Estimates for ideal, clean interfaces

When the I$\bar{4}$2d CuInS$_{2}$ (101)/Fd$\bar{3}$m Si (100) interface is calculated with ML-predicted r²SCAN+rVV10, the work of separation per unit area is 1.45 J m⁻².

We ran ML-predicted r²SCAN+rVV10 on R-3m PdCoO2(01-12) on I4/mmm Bi2O2Te(103) (remark: this method failed a lab check: work of separation) and found that its work of separation per unit area is 1.09 J m⁻².